Mg8Cd16Mn7CoSe32 in #8 by ML-r2SCAN+rVV10 => energy of formation -0.9 eV per atom